Q: What does ML-DD-r2SCANH with spin-orbit coupling give for ScTlGe2O6 (space group C2/c, #15)?
A: The predicted electronic band gap is 5.35 eV.

Task: estimate the ML-DFT (r2SCAN) result for the Co–Hf exchange defect in HfCo2Ge (space group Fm-3m, #225) (charge: 0).
Answer: defect formation energy E_form of a closely spaced antisite pair 2.68 eV